ML estimates.

We ran ML-r²SCAN on crystalline Pd3Hf on amorphous Al2O3 with 4.5 O/nm² between them (remark: a learned potential made the glass; this method failed a lab check) and found that its effective workfunction Φ$_{eff}$ is 4.87 eV.
We ran ML-r²SCAN on a MgPt gate electrode on amorphous silica (remark: a learned potential made the glass; this method failed a lab check) and found that its effective workfunction Φ$_{eff}$ is 3.52 eV.